Estimates, from a fitted model

# ML-estimated direct gap [eV]; ML-estimated formation enthalpy [eV/atom]; ML-estimated T_m [K]
GeTe0.65Se0.35 = 0.35, -0.24, 878
Ba0.43Sr0.57TiO3 = 3.74, -3.45, 2037
Na2NiC2 = 1.50, 0.05, 1150
SrErAu0.08Cu0.92Se3 (Cmcm) = 2.25, -1.72, 1509
OsP3Ge3 = 1.52, -0.33, 1347
BaCu3Ti4O12 = 2.15, -2.61, 1755
Al6Se7 = 2.57, -0.95, 1272
In4SiC4 = 1.61, 0.40, 1142
CuAg(SeO4)2 = 1.81, -0.69, 730
Eu3Cs2Si2S8 = 2.13, -1.78, 1388
K2NdBr5 (Pnma) = 5.01, -2.16, 854
Mg0.99Cu0.01O = 4.97, -3.08, 2907
ZnSb3In3 = 0.39, -0.12, 717
Ge3B3Pt = 1.33, -0.12, 1285
BiAsSe4 = 1.13, -0.17, 798
Cs2AgBiBr0.5Cl5.5 = 3.36, -1.50, 799